# ML estimates for materials that may not exist (not first-principles results)

Task: estimate the ML-DFT-r2SCAN result for Cs$_2$SrHgF$_6$ (cesium strontium mercury fluoride) (#225).
Answer: hole mass 2.3 m_e

Q: What does ML-DFT-HSE06 give for the (001) surface plane of lithium niobate (#14) (from the bulk band edges)?
A: The ionization potential is 9.0 eV.

Q: What does ML-r2SCAN+rVV10 give for the 1L BiOI/Ag(100) interface?
A: The unrelaxed work of separation is 0.5 J/m².

Q: What does ML-DFT-r2SCAN give for Na2LiVO4 (P-1)?
A: The electronic permittivity is 2.7.

Q: What does ML-GW (G0W0 from r2SCAN) give for ordered BaHf$_{0.125}$Ti$_{0.875}$O$_3$ (#107)?
A: The estimated band gap is 3.7 eV.

Task: estimate the ML-r2SCAN+rVV10 result for TiO$_2$(100) [P4$_2$/mnm] on cubic Th$_3$P$_4$(100) (remark: this method failed a lab check).
Answer: work of separation 1.1 J/m²

Task: estimate the ML-DFT-r2SCAN result for a neutral N vacancy in TiHf5N6 (C2/m) (N-rich).
Answer: formation energy 3.4 eV

Q: What does ML-r2SCAN on a learned potential's paths give for interstitial N (N$_{i}$) diffusion in TaVN (tantalum vanadium nitride) (#162) (path: the easiest)?
A: The migration barrier is 2.1 eV.

Q: What does ML-r2SCAN+rVV10 give for CsRb3AcSn4Bi3Te12 (P21/m)?
A: The estimated band gap is 0.9 eV.

Q: What does ML-DFT-r2SCAN give for the (221) surface plane of ZrAlMo$_2$ intermetallic (#225)?
A: The work function is 3.8 eV.

Q: What does ML-DFT-r2SCAN give for Ca$_{15}$Zn$_4$GeO$_{20}$ (#1)?
A: The mean electron effective mass is 0.9 electron masses.

Task: estimate the ML-r2SCAN+rVV10 result for BL TiAs$_5$ (remark: this method failed a lab check).
Answer: work of separation 0.39 J/m²

Task: estimate the ML-DD-RSH-CAM result for F on the O site (FO) in Dy$_3$Y$_6$SN$_2$O$_{12}$ (#6) (remark: further charges may be stable; 4f levels left out).
Answer: transition level above valence band (+1/0) 3.1 eV

Q: What does an ML model of a dielectric-dependent hybrid + spin-orbit coupling give for the β-(In$_{0.25}$Ga$_{0.75}$)$_2$O$_3$–β-(Al$_{0.625}$Ga$_{0.375}$)$_2$O$_3$ heterointerface on a (−201) β-Ga$_2$O$_3$ substrate (remark: this method failed a lab check)?
A: The electron barrier from the first layer into the second is 1.2 eV.

Task: estimate the ML-DFT-r2SCAN result for the (1-20) surface plane of TlNaPbAs$_2$S$_5$ (#2).
Answer: ionization potential 5.3 eV

Task: estimate the ML-HSEsol result for gadolinium oxyorthosilicate (#62).
Answer: formation energy -3.5 eV per atom

Q: What does ML-r2SCAN with HSE06 band edges give for the PdBi$_2$–Si(100) interface (remark: this method failed a lab check)?
A: The electron barrier is 0.6 eV.

Q: What does ML-optB88-vdW give for MoTc7As15Te (Pm)?
A: The formation energy is -0.3 eV per atom.

Q: What does ML-r2SCAN with HSE06 band edges give for La on Cu's site in CuGa3As2Se2 (P-4m2) (remark: further charges may be stable)?
A: The transition level above valence band (+1/0) is 0.9 eV.

Q: What does ML-DFT-r2SCAN give for the (01-1) surface plane of Ba$_2$AmAlB$_2$O$_8$ (#2)?
A: The ionization potential is 3.3 eV.

Task: estimate the ML-DFT-r2SCAN result for a-(La$_2$O$_3$)$_{0.227}$(In$_2$O$_3$)$_{0.191}$(SiO$_2$)$_{0.298}$(ZrO$_2$)$_{0.284}$ (remark: a learned potential made the glass).
Answer: static dielectric constant 18

Q: What does ML-DFT-r2SCAN give for the (011) surface plane of Hf$_{20}$Ir$_7$Cu$_3$ intermetallic (#38)?
A: The surface energy is 2.0 J/m².

Task: estimate the ML-HSE06 + spin-orbit coupling result for the InAs–In$_{0.5625}$Ga$_{0.4375}$As$_{0.125}$P$_{0.5625}$Sb$_{0.3125}$ heterointerface on a (001) InP substrate (remark: this method failed a lab check).
Answer: hole barrier from the first layer into the second 0.0 eV

Q: What does ML-HSE06 + spin-orbit coupling give for the InGaAs (In content 31.25%)–In$_{0.625}$Al$_{0.375}$As$_{0.875}$P$_{0.125}$ heterointerface on a (001) AlAs substrate (remark: this method failed a lab check)?
A: The hole barrier from the first layer into the second is 0.2 eV.

Q: What does ML-r2SCAN+rVV10 give for hexagonal Hf$_5$Si$_3$(10-10) on body-centered cubic Mo(100) (remark: this method failed a lab check)?
A: The work of separation is 4.9 J/m².

Q: What does ML-r2SCAN, from the Fermi surface give for PdAuIn2 (Cmcm)?
A: The mean plasma frequency is 6.4 eV.

Task: estimate the ML-r2SCAN with HSE06 band edges result for interstitial P in InAlP2 (I-42d) (remark: further charges may be stable).
Answer: transition level above valence band (+1/0) 1.1 eV

Q: What does ML-r2SCAN+rVV10 give for Mg9Cd3SeO14 (I4mm)?
A: The formation energy is -2.4 eV per atom.

Task: estimate the ML-DFT-r2SCAN result for Ta5Fe2Os8Al5 (I4/m).
Answer: bulk modulus 269 GPa

Q: What does ML-DFT-r2SCAN give for amorphous Sn37Ti37Mg26 oxide (remark: a learned potential made the glass)?
A: The static dielectric constant is 17.

Task: estimate the ML-DFT-r2SCAN result for a crystalline HfIn gate electrode on a-HfO$_2$, interfacial oxygen 7 nm⁻² (remark: a learned potential made the glass).
Answer: unrelaxed work of separation 3.6 J/m²

Task: estimate the ML-r2SCAN+rVV10 result for BL NaInI$_4$O$_{12}$ (remark: this method failed a lab check).
Answer: work of separation 0.76 J/m²